TiTl₂Cl₂F₄ (No. 12), (13-1) facet; ML-DFT (r2SCAN); surface formation energy 0.13 J/m^2
Hf₄NdN₆ (No. 63), (150) facet; ML-DFT (r2SCAN); surface formation energy 1.74 J/m^2
ScZn₂LiS₄ (No. 160), (10-17) facet; ML-r²SCAN+rVV10; surface formation energy 0.73 J/m^2
ThCuNaS₃ (No. 63), (001) facet; ML-r²SCAN+rVV10; surface formation energy 0.56 J/m^2
Cu₂Th₂Ge (No. 65), (010) facet; ML-DFT (r2SCAN); surface formation energy 1.29 J/m^2
ThNb2O7 (Imma), (100) surface; ML-DFT (r2SCAN); surface formation energy 0.84 J/m^2
Mn₉LaSi₄ (No. 140), (112) facet; ML-DFT (r2SCAN); surface formation energy 1.72 J/m^2
SnNi₃Te₅ (No. 10), (101) facet; ML-DFT (r2SCAN); surface formation energy 0.30 J/m^2